Surrogate-model predictions for possibly hypothetical materials (not first-principles results):

| Crystal | Functional | Unrelaxed interfacial cleavage energy [J m-2] |
|---|---|---|
| 1L-α-In₂Se₃ (tetrahedral In down) on a Pd(100) electrode | ML-r2SCAN+rVV10 | 1.85 |